Surrogate-model predictions

Formula; Method; Remark; W_sep [J/m²]
Im-3m Mo(110) with a R-3m PdCoO2(01-12) overlayer; ML-estimated r2SCAN+rVV10; -; 3.81
P3_121 GeO2(01-11) with a R-3m PtCoO2(0001) overlayer; ML-estimated r2SCAN+rVV10; this method failed a lab check: work of separation; 3.99
Im-3m Cr(110) on P4/mmm CoPt(100); ML-estimated r2SCAN+rVV10; -; 4.93
I4/mcm Ba3TiS5(001) with a P-6m2 TaN(10-10) overlayer; ML-estimated r2SCAN+rVV10; this method failed a lab check: work of separation; 1.1
P-1 HfZrO4(001) [baddeleyite (001)] with a Fm-3m HfN(100) overlayer; ML-estimated r2SCAN+rVV10; this method failed a lab check: work of separation; 2.32
Pm-3m HoRh(110) with a Fd-3m ZrW2(110) overlayer; ML-estimated r2SCAN+rVV10; -; 3.68
Fm-3m Cu(111) with a Pm-3m ScPt3(111) overlayer; ML-estimated r2SCAN+rVV10; -; 3.52
R-3m NaTmS2(10-14) with a R-3m Ba3V2O8(01-12) overlayer; ML-estimated r2SCAN+rVV10; -; 0.7